a-TiO$_2$/In$_2$AsP
functional: ML-r²SCAN with hybrid band edges
remark: a learned potential made the glass; this method failed a lab check
electron barrier from In$_2$AsP into TiO$_2$: 1.53 eV

amorphous Hf0.9Sc0.1O1.95 on 4H-SiC
functional: ML-r²SCAN with hybrid band edges
remark: a learned potential made the glass; this method failed a lab check
electron barrier from 4H-SiC into Hf$_{0.9}$Sc$_{0.1}$O$_{1.95}$: 0.86 eV

a-HfTiO$_4$/monolayer WS$_2$
functional: ML-r²SCAN with hybrid band edges
remark: a learned potential made the glass; this method failed a lab check
electron barrier from WS$_2$ into HfTiO$_4$: 0.69 eV

a-Lu$_{0.7}$Sc$_{0.3}$O$_{0.91}$N$_{0.39}$/GaAs
functional: ML-r²SCAN with hybrid band edges
remark: a learned potential made the glass; this method failed a lab check
electron barrier from GaAs into Lu$_{0.7}$Sc$_{0.3}$O$_{0.91}$N$_{0.39}$: 1.45 eV